Crystal; Space group; Method; Reflectance at a wavelength of 450 nm [%]
Co5 Cu10 Mo3 Ta18; Pm-3m, #221; ML-r2SCAN meta-GGA; 53.1
Ir2 Sn1 Y2; P1, #1; ML-r2SCAN meta-GGA; 47.0
TaSi4; P4/mcc; ML-r2SCAN meta-GGA; 51.8
Nb3GeC; Cmcm; ML-r2SCAN meta-GGA; 48.5
CaRuP; F-43m; ML-r2SCAN meta-GGA; 47.2
MnAlIn4Rh12; P-31m; ML-r2SCAN meta-GGA; 58.7
Ca2 In1 Zn2; C2/c, #15; ML-r2SCAN meta-GGA; 59.9
MnZnAsN; R3m; ML-r2SCAN meta-GGA; 42.2
O1 P1 Ta1 Y1; P4/nmm, #129; ML-r2SCAN meta-GGA; 36.3
Ni3 Pt1 Zr4; Pmm2, #25; ML-r2SCAN meta-GGA; 50.0
Ni6 Pt1 Rh1; P4/mmm, #123; ML-r2SCAN meta-GGA; 68.0
Ge2 Pt2 Sm1; P4/nmm, #129; ML-r2SCAN meta-GGA; 38.8
Au8 Ca8 Eu7 Nd1; P2/m, #10; ML-r2SCAN meta-GGA; 58.1
Ge3 Ni5 Sr1; Cmcm, #63; ML-r2SCAN meta-GGA; 47.4
In5 S2 Se5; C2/m, #12; ML-r2SCAN+rVV10; 33.4
AgGa6Tl; Amm2; ML-r2SCAN meta-GGA; 82.7